Machine-learning estimates, not calculations

According to estimated DFT-HSE06, B-site Mg adjacent to B-site Zn in hexagonal BN has a binding energy (positive if they attract) (Fermi level at the valence band's top) of 0.87 eV. At the ML-predicted DFT-r2SCAN level, Na migration by the interstitial mechanism in YOF (R-3m) (rhombohedral, charge +1) shows a migration barrier of 1.96 eV. According to estimated DFT-HSE06, the Ti-C pair (Ti_Si–C_i) in 4H-carborundum (remark: shallow levels aren't counted) has a transition level above valence band (+2/+1) of 0.94 eV. At the ML-estimated DFT-HSE06 level, the Li-H pair (Li_Hf–H_i) in baddeleyite-type hafnium dioxide (remark: shallow levels aren't counted) shows a transition level above valence band (+1/0) of 0.77 eV. At the surrogate DFT-HSE06 level, W hopping between interstitial positions in zinc-blende gallium monoarsenide (net charge +4) shows a migration barrier of 1.78 eV. At the ML-DFT-HSE06 level, the In-Na pair (In_W–Na_i) in 2H-tungsten(IV) selenide shows a binding energy (positive if they attract) (In_W(-1) + Na_i(+1) → In_W–Na_i(0)) of 0.46 eV. According to ML-DFT-HSE06, N on S's site next to Te on S's site in zinc-blende ZnS (F-43m) has a binding energy (positive if they attract) (N_S(-1) + Te_S(0) → N_S–Te_S(-1)) of 0.24 eV. At the ML-predicted DFT-HSE06 level, Mg hopping between interstitial positions in zinc-blende ZnTe (net charge 0) shows a migration barrier of 0.99 eV. At the ML-predicted DFT-r2SCAN level, Co migration by the interstitial mechanism in Al2O3 (C2/m) (θ-phase, charge +3) shows a migration barrier of 1.39 eV. According to ML-predicted DFT-HSE06, the Ge-Nb pair (Ge_Si–Nb_Si) in beta-trisilicon tetranitride has a binding energy (positive if they attract) (Ge_Si(0) + Nb_Si(-1) → Ge_Si–Nb_Si(-1)) of 0.2 eV. According to ML-estimated DFT-r2SCAN, In migration by the vacancy mechanism in ZnO (P63mc) (wurtzite, on Zn's site, paired with a vacancy of Zn, charge -1) has a migration barrier of 1.2 eV. According to ML-predicted DFT-r2SCAN, Cd-vacancy-assisted migration of Cd-site Re in zinc-blende cadmium(II) telluride (singly negative) has a migration barrier of 1.67 eV.